Calculated results with some random noise added

Q: What does approximate r²SCAN give for P_i diffusion in α-quartz SiO2 (q=-1)?
A: The ΔEm ([0 0 1] direction) is 1.51 eV.

Q: What does approximate r²SCAN give for In_i diffusion in zinc blende ZnS (q=+3) (remark: In r2SCAN a form with the displaced host atom further from the guest, or the host further rearranged, lies up to 0.3 eV below the lowest compact form)?
A: The Em (3D) is 1.2 eV.

Task: estimate the approximate HSE result for Ar_i diffusion in monoclinic ZrO2 (q=0).
Answer: energy barrier for migration within the (1 0 0) plane 2.18 eV

Task: estimate the approximate r²SCAN result for Cl_i diffusion in cuprite Cu2O (q=-1) (remark: The lowest form's or the saddle's largest moves, in the smaller cell and then in HSE06, add up to over 0.8 Å, so HSE06's value is less sure).
Answer: Em (3D) 0.38 eV